# ML estimates (not calculations)

Q: What does ML-r²SCAN give for orthorhombic PbNb2S4 (space group Pmc21)?
A: The E_f is -1.1 eV atom⁻¹.

Q: What does ML-r²SCAN give for a-Al2O3 with an AuCa overlayer (remark: a learned potential made the glass)?
A: The unrelaxed W_sep is 2.0 J m-2.

Q: What does ML-r²SCAN give for a dilute In dopant in hexagonal Ta (space group P63/mmc)?
A: The heat of solution with respect to the pure elemental solute is 0.0 eV.

Q: What does ML-r2SCAN with HSE06's shift give for amorphous Si79Y12K9 oxide (remark: a learned potential made the glass; this method failed a lab check)?
A: The predicted Tauc bandgap Eg is 6.7 eV.

Q: What does ML-r2SCAN with HSE06's shift give for amorphous Ge23Si3Se74 (remark: a learned potential made the glass; this method failed a lab check)?
A: The predicted Tauc bandgap Eg is 1.7 eV.

Q: What does ML-r2SCAN+rVV10 give for tetragonal Ba2IrZnN(001) (space group P4/mmm)?
A: The specific surface energy is 0.8 J m-2.

Q: What does ML-r2SCAN+rVV10 give for a neutral selenium monovacancy in tetragonal FrLiMnSe2 (space group I-4m2) (selenium-rich environment)?
A: The defect formation enthalpy ΔHf is 4.3 eV.

Task: estimate the ML-HSE result for the (001) surface of Sr2Ta2O7 (space group P1) (from the bulk band edges).
Answer: valence band maximum below the vacuum level 7.0 eV

Task: estimate the ML-r²SCAN result for IrAg on amorphous ZrO2 (remark: a learned potential made the glass).
Answer: unrelaxed W_sep 0.7 J m-2

Q: What does ML-r2SCAN+U+rVV10 give for triclinic CuTa2O6(010) (space group P-1)?
A: The valence band maximum below the vacuum level is 7.6 eV.

Task: estimate the ML-r²SCAN result for amorphous GeO2-Al2O3-Ta2O5 (molar ratio 54:24.1:21.9) (remark: a learned potential made the glass).
Answer: εs 10

Q: What does ML-DD-RSH-CAM give for the hydrogen interstitial in orthorhombic MgSnN2 (remark: further charges may be stable)?
A: The transition level ε(+1/0) measured from the VBM is 2.7 eV.

Q: What does ML-r²SCAN give for tetragonal Y2RhFeO6(001) (space group P4mm)?
A: The specific surface energy is 1.4 J m-2.

Task: estimate the ML-r²SCAN result for orthorhombic Zn4SiN4(210) (space group Pbca).
Answer: specific surface energy 1.4 J m-2

Q: What does ML-HSE06 + spin-orbit coupling give for InAs/Hg0.5Zn0.5Se on InP(110) (remark: this method failed a lab check)?
A: The valence band step from Hg0.5Zn0.5Se to InAs is 0.7 eV.

Q: What does ML-r²SCAN give for tetragonal La4ZnSi8Ag7(101) (space group P4mm)?
A: The HCOO adsorption energy (r2SCAN) is -3.1 eV.